Surrogate-model predictions

B migration by the interstitial mechanism in GeO2 [P3121] (α-quartz, charge +1) was studied in ML-r2SCAN, where its migration energy equals 1.51 eV. Within ML-predicted HSE06, a Pd atom occupying a Si site next to a Se_Si substitution in diamond cubic Si [Fd-3m] is found to have an equilibrium binding energy at mid-gap of 1.34 eV.